About these data: all values are estimated by a machine-learned model of the named method and are neither calculated nor measured. Some random noise has been added.

The ML-HSE06 neutral-pair binding energy for Ga on the Si sublattice in the first coordination shell of an extra Mn atom between lattice sites in SiGe, ordered as zinc blende (the real alloy is random) is 1.4 eV.
In this work, the binding energy (drop in energy from two distant neutral defects to one neutral pair) for the W interstitial and one C atom in place of a host Ge atom on neighbouring sites in SiGe, ordered as zinc blende (the real alloy is random) at the ML-HSE06 level is 0.3 eV.
The ML-HSE06 data give the sequential binding energy (energy with which the preformed neutral cluster holds one further neutral interstitial) for a monovacancy with three C substituted in its first shell in Si with an extra B atom between lattice sites attached as about 4.1 eV.
System: a defect pair in SiGe, ordered as zinc blende (the real alloy is random) with Nb on the Ge sublattice next to Pd substituting for Ge; functional: ML-HSE06; association energy (energy released on pairing, with all species neutral): about 1.9 eV.
ML-HSE06 | a single Ag interstitial trapped by a vacancy decorated with four S on adjacent substitutional sites in silicon (remark: all defects neutral) | interstitial trapping energy | 1.8 eV
If you need the pair binding energy for a pair of adjacent defects in SiGe (F-43m) comprising a single vanadium atom replacing Si and O at a site normally held by Ge (remark: all defects neutral), ML-HSE06 gives 2.16 eV.
For an interstitial H atom adjacent to a single vanadium atom replacing Ge in germanium, we find the ML-HSE06 neutral-pair binding energy (positive when the pair is more stable than its separate neutral parts) to be about 1.5 eV.
The binding energy (separated minus paired, all defects neutral) obtained with ML-HSE06 for a pair of adjacent defects in silicon comprising one Na atom in place of a host Si atom and a single Nb interstitial is 2.7 eV.
The table lists the ML-HSE06 interstitial detachment energy (cost of moving the added interstitial far from the cluster, all species neutral) for the defect in Ge made by adding the Mo interstitial to a complex of one vacancy and three Si on adjoining lattice sites as about 4.0 eV.
The short answer is that the ML-HSE06 full dissociation energy (cost of separating the cluster into a vacancy and individual dopants, all neutral) for a vacancy whose nearest neighbours include three Al and one Bi in Ge (Fd-3m) is about 3.1 eV.
The ML-HSE06 value of the neutral-pair binding energy (positive when the pair is more stable than its separate neutral parts) for SiGe, ordered as zinc blende (the real alloy is random) with Al occupying one Ge site sitting right next to a vacancy on the Si sublattice is 1.32 eV.
In the case of the Cr interstitial as a nearest neighbour of the Hf_i defect in SiGe, ordered as zinc blende (the real alloy is random), the neutral-state binding energy from ML-HSE06 is 1.22 eV.
